Estimates from a network trained on simulations (not calculations)

At the ML-r2SCAN shifted to the HSE06 gap level, NiP2O6 [P63/mmc] shows an ordinary refractive index at 589 nm of 1.62.